README: all listed values are machine-learned estimates of what the stated method would give and should not be cited as calculations or measurements. Some random noise has been added.

With estimated DFT-HSE06, the pairing energy (energy cost of separating the pair) for neutral defects for an In–Au defect pair (In(Ge)–Au(Ge)) in diamond-cubic Ge (Fd-3m) is 0.3 eV.
With estimated DFT-HSE06, the interstitial-to-cluster binding energy for interstitial Ta attached to a vacancy decorated with three Be on adjacent substitutional sites in silicon (Si) (remark: all defects neutral) is 2.2 eV.
Here the pairing energy (neutral defects, energy cost of separating the pair) for the Ni–Sr complex (Ni_i–Sr_Ge) in zinc-blende Si0.5Ge0.5 (ordered arrangement of the alloy atoms) is given by estimated DFT-HSE06 as 2.4 eV.
For Zr on Ge's site next to interstitial Pt in zinc-blende SiGe (F-43m, an ordered alloy), the binding energy (positive means attraction) for neutral defects expected from estimated DFT-HSE06 is 2.6 eV.
The estimated DFT-HSE06 functional places the E<sub>b</sub> for neutral pair from neutral constituents (energy released on pairing) for interstitial Fe next to interstitial H in zinc-blende SiGe (F-43m, an ordered alloy) at 1.86 eV.
The stepwise interstitial binding energy obtained with estimated DFT-HSE06 for an extra Pt atom between lattice sites trapped by the vacancy-dopant cluster SeV in Ge (remark: all defects neutral) is 3.52 eV.
Note that the estimated DFT-HSE06 cumulative binding energy for the Zn2In2V cluster in diamond-cubic Ge (Fd-3m) (remark: all defects neutral) is 4.06 eV.
